{"formula": "NiSrGe", "sg": "P4/nmm, no. 129", "xc": "ML-r2SCAN", "estimated band gap [eV]": 0.00}
{"formula": "AlZn2CuTe4", "sg": "I-42m, no. 121", "case": "temperature: 300", "xc": "ML-r2SCAN+rVV10", "r2SCAN-BTE orientationally averaged lattice thermal conductivity at 300 K in the isotopically pure limit [W/mK]": 12.5}
{"formula": "GaMg6Mn2", "sg": "Fmmm, no. 69", "xc": "ML-r2SCAN", "formation energy [eV atom⁻¹]": 0.00}
{"formula": "La3Bi2S", "sg": "P-3m1", "xc": "ML-r2SCAN+rVV10", "modulus of rigidity [GPa]": 34.6}
{"formula": "Ca2LiC12N", "sg": "P-3m1, no. 164", "xc": "ML-PBEsol", "resistivity ρ at 300 K [micro-ohm cm]": 6.2}
{"formula": "Ge2As2Se5", "sg": "P-3m1", "xc": "ML-HSE06", "optical dielectric constant": 27.8}
{"formula": "monolayer BiOCl on Pd(110)", "xc": "ML-r2SCAN+rVV10 with HSE06 band edges", "remark": "this method failed a lab check", "electron barrier height [eV]": 0.01}
{"formula": "In6Nb4Ba14O33", "sg": "Ima2, no. 46", "case": "In–Ba antisite pair, charge: 0", "xc": "ML-r2SCAN", "formation energy of a pair of neighbouring anti-site defects [eV]": 1.98}